Neural-network predictions (not simulated directly).

MoTc4Si3 (space group Cmcm, #63); ML-r2SCAN, quasi-harmonic to first order; average linear CTE at 300 K (r2SCAN) 6.8 10⁻⁶/K
c-BN (001) with a WIr overlayer; ML-r²SCAN; interfacial energy 4.41 J m⁻²
V4W3Sc (space group Pmmm, #47); ML-PBEsol; shear modulus 55 GPa
U2Co3Si (space group P63/mmc, #194), neutral vacant uranium site, U-rich; ML-r²SCAN; E_f 2.33 eV
Ti4CrC3 (space group P63/mmc, #194), (10-12) surface; ML-r²SCAN; surface energy σ 2.38 J m⁻²
B2SeTe2 (space group I41md, #109), (110) surface, from the bulk band edges; ML-HSE06; ionization potential (IP) 5.19 eV
Sr4Sn3O10 (space group I4/mmm, #139), holmium replacing strontium; ML-r2SCAN with HSE06 band edges (remark: further charges may be stable; 4f levels left out); (1+/0) charge transition level above the VBM 3.74 eV
Hf0.3Si0.29Al0.23Y0.18Ox glass; ML-r2SCAN+rVV10 (remark: a learned potential made the glass); formation energy -3.41 eV/atom
Sr3CaO4 (space group Imm2), O migration by the vacancy mechanism, charge: -2, path: the easiest; ML-HSE06 on a learned potential's paths; migration barrier 1.23 eV
Bi3Re on amorphous ZrO2; ML-r²SCAN (remark: a learned potential made the glass; this method failed a lab check); WF_eff 4.34 eV
Li3In8Ga10Rh2 (space group P3m1, #156); ML-r²SCAN; estimated band gap Eg 0.00 eV
Te0.43Se0.33Ge0.17Ta0.07 glass; an ML model of a learned potential; density (d) 4.94 g/cm3